Estimates, from a fitted model

For each compound: ML-estimated thermal conductivity λ [W m⁻¹ K⁻¹]; ML-estimated Debye temperature Θ_D [K]; ML-estimated volume modulus [gigapascals]; ML-estimated volume per atom [Å³]; ML-estimated melting temperature [kelvin]
Cu3NbS3.88Se0.12, 3.70 289 43.3 20.4 1400
MnGeO2, 3.19 381 72 13.93 1300
In0.95Yb0.05BO3, 12.7 528 167 10.50 1900
SbTlAs2O6, 1.63 214 26.1 17.20 830
Ca3H2O5Yb2, 3.07 411 89 13.11 1700
PrRb4Sb12, 0.63 159 21.9 36.5 940
KSbTe2, 0.80 163 24.1 35.5 910
Mg2Ge0.2C0.8, 6.6 702 84 15.29 1600
K3Bi2Cl9, 0.476 167 16.4 30.4 780
Cu2PtSe4, 2.63 208 56 20.0 950
MoV2O7, 2.99 387 44.7 13.26 1300
V5ZnS8, 2.96 403 111 17.06 1700
Re3Te4Ga (#2), 3.25 149 39.7 24.7 1300
Er3Cr2Br9Cl6, 0.95 158 16.6 28.9 850
Cu0.5SiNi1.5O4, 4.72 601 163 9.85 1700
Fe3Sc4.75Tl0.25O12, 6.4 566 182 11.46 2000
TaFeP, 9.4 464 239 12.79 2100
S2Sn0.86Si0.14, 1.89 218 24.0 24.1 960
SrBe2Sb2, 6.7 297 54 23.3 1500
HfZn2Sb2, 8.9 230 62 23.4 1100
FeGe0.92N0.08, 3.03 417 153 13.08 1200
DyCuAs, 4.86 314 90 18.82 1800
Se2O2N2Cl, 1.76 191 16.4 17.77 410
KZnBiSb3, 0.96 166 26.6 32.0 730